## orthorhombic Ti6ON2 in Pnnm, orthorhombic, (013) face
ML-r²SCAN results
surface energy σ: 2.49 J/m²